formula, symmetry, theory, result
CdK4SiTe2P2S4, No. 2, ML-r2SCAN meta-GGA, maximum polar LO phonon wavenumber 566 cm⁻¹
HfO2(100) [P4_2/nmc] grown on CdZnTe2(100) [P-4m2] [zincblende (110)], -, ML-r2SCAN+rVV10 with HSE06 band edges, CBM of HfO2 relative to CdZnTe2 1.7 eV
Ba4Ni14Ge14PW, No. 87, ML-r2SCAN meta-GGA, "ε″ (interband, 5 eV) 9"
La4AuTe3, Pm-3m, ML-r2SCAN meta-GGA, cohesive energy 4.8 eV per atom